Machine-learned estimates follow: all values approximate what the named method would give, and none is a calculation or measurement. Some random noise has been added.

Modelling Zn on a host lattice site at the buried interface of CoSi-covered SiGe (001) (remark: an idealized interface) with ML-estimated r²SCAN, one finds that the dopant segregation energy is about -1.4 eV.
Note that the ML-estimated r²SCAN segregation energy (dopant energy at the best interface site minus that inside the semiconductor) for an interface between amorphous Lu0.8Nb0.2O1.7 and Ge (001) containing an interstitial Na atom (remark: an idealized interface; a learned potential made the glass) is -2.94 eV.
Going by ML-estimated r²SCAN, the interface segregation energy for the Te-on-Si substitution in the interfacial region of V3Ir/Si (001) (remark: an idealized interface) should be -2.5 eV.
ML-estimated r²SCAN dopant segregation energy (positive if the dopant prefers the semiconductor interior to every interface site) for a single Ga atom replacing Si at the interface between Zn and Si (111) (remark: an idealized interface): -0.82 eV.
Estimated dopant segregation energy for the Ta2AlC/Si (111) heterointerface hosting one vanadium atom in an interstitial position (remark: an idealized interface) (ML-estimated r²SCAN): -1.99 eV.
For the Be_Ge substitutional defect at the interface that Ge (001) forms with amorphous La2O3 (remark: an idealized interface; a learned potential made the glass), ML-estimated r²SCAN gives the segregation energy (best interface site versus semiconductor bulk, negative values favour pile-up) as about -1.91 eV.
Note on the Lu/Si (111) interface with P at a site normally held by Si (remark: an idealized interface): segregation energy per dopant atom with ML-estimated r²SCAN is about -0.8 eV.
Note that the ML-estimated r²SCAN energy of segregation (dopant at the optimal interface site minus dopant in the semiconductor) for the CaGe/Si (110) heterointerface hosting an interstitial N atom (remark: an idealized interface) is -2.58 eV.
Within ML-estimated r²SCAN, the bulk-to-interface segregation energy for a single B interstitial at the interface of Zr2Ag (relaxed from COD 1509570) on Ge (001) (remark: an idealized interface) comes to -4.0 eV.
Here the interfacial segregation energy for a substitutional Bi atom in the interfacial region of amorphous TaYO4/Si (001) (remark: an idealized interface; a learned potential made the glass) is given by ML-estimated r²SCAN as -0.7 eV.
What does ML-estimated r²SCAN give for the interface segregation energy (referenced to the dopant inside the semiconductor, negative if the best interface site attracts it) of substitutional Bi on the Si site at the interface of amorphous SiO1.22N0.52 on SiGe (001) (remark: an idealized interface; a learned potential made the glass)? -1.60 eV.
As for interstitial Na at the junction of RhO2 and Ge (111) (remark: an idealized interface), the segregation energy (best interface site versus semiconductor bulk, negative values favour pile-up) with ML-estimated r²SCAN comes out at -2.1 eV.
In the ML-estimated r²SCAN description of a substitutional Bi atom sitting between the Pt3Ga (relaxed from COD 1523390) film and the Si (001) surface (remark: an idealized interface), the segregation energy (dopant energy at the best interface site minus that inside the semiconductor) is about -0.9 eV.
In ML-estimated r²SCAN, the segregation energy per dopant atom associated with interstitial W located at the Si (001)/amorphous Mg0.8Al0.2O1.1 boundary (remark: an idealized interface; a learned potential made the glass) is about -0.1 eV.
For a single C interstitial at an interface site in the WSi2/Ge (001) stack (remark: an idealized interface), we find the ML-estimated r²SCAN energy of segregation (dopant at the optimal interface site minus dopant in the semiconductor) to be -2.55 eV.
ML-estimated r²SCAN puts the best-site segregation energy for Ge occupying one Si site at the interface between Sc5Si3 and Si (111) (remark: an idealized interface) at -0.2 eV.
Our ML-estimated r²SCAN estimate of the energy of segregation (dopant at the optimal interface site minus dopant in the semiconductor) for the F interstitial at the junction of AuGa and Ge (110) (remark: an idealized interface) is -1.3 eV.
Property: interfacial segregation energy (energy at the preferred interface site, taking the semiconductor interior as zero); system: a single Fe interstitial at the interface that Si (111) forms with Sc5Si3 (remark: an idealized interface); ML-estimated r²SCAN value: about -3.04 eV.
